{"compound": "Ir5AuTe", "space_group": "P4/mmm", "method": "ML-r²SCAN", "−ε_1/ε_2 at 633 nm": 0.4}
{"compound": "Au₂GeAl₃", "space_group": "P4̄m2", "method": "ML-r²SCAN", "−ε_1/ε_2 at 633 nm": 0.3}
{"compound": "Ca4PdAu2", "space_group": "R-3m", "method": "ML-r²SCAN", "−ε_1/ε_2 at 633 nm": 0.9}
{"compound": "Ca₂Au₄Ga₃Ge", "space_group": "P4̄m2", "method": "ML-r²SCAN", "−ε_1/ε_2 at 633 nm": 0.8}
{"compound": "La₂₄Al₅Zn₆Sn₄Ru", "space_group": "I4̄", "method": "ML-r²SCAN", "−ε_1/ε_2 at 633 nm": 0.2}
{"compound": "Ba₂Ag₂Au", "space_group": "Amm2", "method": "ML-r²SCAN", "−ε_1/ε_2 at 633 nm": 0.5}
{"compound": "Th₂OsBr₂", "space_group": "R3̄m", "method": "ML-r²SCAN", "−ε_1/ε_2 at 633 nm": 0.0}
{"compound": "Au₄Ge₂SnPt", "space_group": "Fmmm", "method": "ML-r²SCAN", "−ε_1/ε_2 at 633 nm": 0.7}
{"compound": "InGaCuSiGe", "space_group": "P2/c", "method": "ML-r²SCAN", "−ε_1/ε_2 at 633 nm": 0.2}
{"compound": "PtInAuAg", "space_group": "Pmmm", "method": "ML-r²SCAN", "−ε_1/ε_2 at 633 nm": 0.6}
{"compound": "Au₄In₂GaBi", "space_group": "Fmmm", "method": "ML-r²SCAN", "−ε_1/ε_2 at 633 nm": 1.2}
{"compound": "MnCoGe2", "space_group": "P63/mmc", "method": "ML-r²SCAN", "−ε_1/ε_2 at 633 nm": 0.1}
{"compound": "W₂Co", "space_group": "Fmmm", "method": "ML-r²SCAN", "−ε_1/ε_2 at 633 nm": 0.0}
{"compound": "Sc₂Nb₅Ru", "space_group": "Pbam", "method": "ML-r²SCAN", "−ε_1/ε_2 at 633 nm": 0.2}
{"compound": "Os₃Se₄", "space_group": "C2/m", "method": "ML-r²SCAN", "−ε_1/ε_2 at 633 nm": 0.0}
{"compound": "TaCrPt₂", "space_group": "Cmmm", "method": "ML-r²SCAN", "−ε_1/ε_2 at 633 nm": 0.0}
{"compound": "MgNi₂Ir", "space_group": "Cmmm", "method": "ML-r²SCAN", "−ε_1/ε_2 at 633 nm": 0.5}
{"compound": "Sc3Ti3Hg8N4", "space_group": "P-3m1", "method": "ML-r²SCAN", "−ε_1/ε_2 at 633 nm": 0.2}
{"compound": "CaMgInGa", "space_group": "Pmmm", "method": "ML-r²SCAN", "−ε_1/ε_2 at 633 nm": 1.1}
{"compound": "Mg2Ti3Mn4Co12Rh15", "space_group": "P4/mmm", "method": "ML-r²SCAN", "−ε_1/ε_2 at 633 nm": 0.1}
{"compound": "La4Pd7Al6", "space_group": "Im-3m", "method": "ML-r²SCAN", "−ε_1/ε_2 at 633 nm": 0.2}
{"compound": "AlV₃Fe₂Ru₄Rh₂", "space_group": "R3̄", "method": "ML-r²SCAN", "−ε_1/ε_2 at 633 nm": 0.0}
{"compound": "NiRhIr₂", "space_group": "I4̄m2", "method": "ML-r²SCAN", "−ε_1/ε_2 at 633 nm": 0.6}
{"compound": "S5NbSb2", "space_group": "P-4m2", "method": "ML-r²SCAN", "−ε_1/ε_2 at 633 nm": 0.0}
{"compound": "BaTi18N7O6", "space_group": "P-31m", "method": "ML-r²SCAN", "−ε_1/ε_2 at 633 nm": 0.1}
{"compound": "Pd2PtAg5", "space_group": "Pbam", "method": "ML-r²SCAN", "−ε_1/ε_2 at 633 nm": 0.5}
{"compound": "La₂Mg₃Pd₂Al", "space_group": "P4bm", "method": "ML-r²SCAN", "−ε_1/ε_2 at 633 nm": 0.4}
{"compound": "Y2Hf3", "space_group": "P-3m1", "method": "ML-r²SCAN", "−ε_1/ε_2 at 633 nm": 0.1}
{"compound": "Ca₄Zn₃Cd₉Ga₂", "space_group": "I4₁/acd", "method": "ML-r²SCAN", "−ε_1/ε_2 at 633 nm": 0.7}
{"compound": "Si2Rh3Ga5", "space_group": "R-3m", "method": "ML-r²SCAN", "−ε_1/ε_2 at 633 nm": 0.1}
{"compound": "Hf₂Al₃", "space_group": "Cmcm", "method": "ML-r²SCAN", "−ε_1/ε_2 at 633 nm": 0.0}
{"compound": "Mg₂ZnGa", "space_group": "Cm", "method": "ML-r²SCAN", "−ε_1/ε_2 at 633 nm": 0.7}